Properties predicted by machine learning

Sc2Mn4GeSi3 (P-4m2); ML-r²SCAN; imaginary part of the interband dielectric function at 3 eV: 13.8
AlAu2Cu6 (Cmmm); ML-r²SCAN; imaginary part of the interband dielectric function at 3 eV: 8.1
Au2SiTe3 (Imm2); ML-r2SCAN+rVV10; imaginary part of the interband dielectric function at 3 eV: 11.5
Co3Au2Mg4 (P-3m1); ML-r²SCAN; imaginary part of the interband dielectric function at 3 eV: 10.8
Ca2RhNi3Sn4 (P-4m2); ML-r²SCAN; imaginary part of the interband dielectric function at 3 eV: 8.1
PdAl2TiMg (R3c); ML-r²SCAN; imaginary part of the interband dielectric function at 3 eV: 14.1
Ir2Ca2Ge3 (Cmcm); ML-r²SCAN; imaginary part of the interband dielectric function at 3 eV: 11.3
NbHf2S (Cmcm); ML-r²SCAN; imaginary part of the interband dielectric function at 3 eV: 15.3
CaIr4Bi2Si4 (I-42m); ML-r²SCAN; imaginary part of the interband dielectric function at 3 eV: 17.7
Cu5SiSb (P4/mmm); ML-r²SCAN; imaginary part of the interband dielectric function at 3 eV: 16.9
Cu4Zn2As5 (I4/mmm); ML-r²SCAN; imaginary part of the interband dielectric function at 3 eV: 10.0
Rh4MgSc3 (Im-3m); ML-r²SCAN; imaginary part of the interband dielectric function at 3 eV: 8.2
Tl4CaP3 (P4/mmm); ML-r²SCAN; imaginary part of the interband dielectric function at 3 eV: 15.7
V4Fe3Co9 (Immm); ML-r²SCAN; imaginary part of the interband dielectric function at 3 eV: 26.8
MgRhCuAg (F-43m); ML-r²SCAN; imaginary part of the interband dielectric function at 3 eV: 9.7
Ni2YB2 (I4/mmm); ML-r²SCAN; imaginary part of the interband dielectric function at 3 eV: 8.9
AuPd2Ba6 (P-31m); ML-r²SCAN; imaginary part of the interband dielectric function at 3 eV: 4.00
Ba3Ag2Ca2 (C2/m); ML-r²SCAN; imaginary part of the interband dielectric function at 3 eV: 3.11
GaPdSi (Imm2); ML-r²SCAN; imaginary part of the interband dielectric function at 3 eV: 16.5
Ca2YPt7P3 (I-4m2); ML-r²SCAN; imaginary part of the interband dielectric function at 3 eV: 11.1
AuIn4Zn8Sr4F3 (P3m1); ML-r²SCAN; imaginary part of the interband dielectric function at 3 eV: 11.2
Zr6Sc2Ga2SiSn4 (P-62m); ML-r²SCAN; imaginary part of the interband dielectric function at 3 eV: 14.7
Sc6BTe5 (C2/m); ML-r2SCAN+rVV10; imaginary part of the interband dielectric function at 3 eV: 7.54
Rh2Sb (I4/mmm); ML-r²SCAN; imaginary part of the interband dielectric function at 3 eV: 11.1